formula & symmetry & theory & B_0 [GPa] \\
\hline
AmNbO₄ & P3, trigonal & ML-r2SCAN meta-GGA & 134 \\